Estimated by a model fitted to DFT

With ML-estimated HSE06, we obtain for zirconium substituting for aluminum beside a Mn_Al substitution in wurtzite AlN [P63mc] (remark: shallow levels aren't counted) an energy of the 0/-1 transition above the valence band top of 4.87 eV.
Calculations on a complex of the O_i defect and Mn occupying one Ga site at nearest-neighbour separation in beta-Ga2O3 [C2/m] with surrogate HSE06 yield a fixed-charge binding energy for Mn_Ga(+1) + O_i(0) → Mn_Ga–O_i(+1) of 0.42 eV.
Calculations on La on Zr's site next to Na on Zr's site in Hf0.5Zr0.5O2 in hafnia's polar orthorhombic form, with Hf and Zr in alternate (001) planes with ML-HSE06 yield a binding energy of the pair in charge state +2 of 0.7 eV.
With estimated HSE06, we obtain for Ti at a site normally held by Si as a nearest neighbour of interstitial C in 4H-SiC a charge-neutral pair binding energy of 1.17 eV.
Calculations on barium in place of one aluminum atom next to substitutional silicon on the aluminum sublattice in sapphire (Al2O3) with ML-estimated HSE06 (remark: shallow levels aren't counted) yield an energy of the +2/+1 transition above the valence band top of 0.84 eV.
Calculations on the interstitial P atom with charge -1 in ZnSe (zinc-blende) with surrogate r2SCAN yield a migration barrier of 0.8 eV.
Calculations on the Cu_Ga-F_As complex in zinc-blende GaAs with ML-HSE06 yield a binding energy (positive if they attract) (Cu_Ga(-2) + F_As(0) → Cu_Ga–F_As(-2)) of 0.82 eV.
Calculations on the Mg_W-V_W pair in 2H-WS2 [P63/mmc] with ML-estimated HSE06 (remark: shallow levels aren't counted) yield a ε(-2/-3) − E_V of 1.25 eV.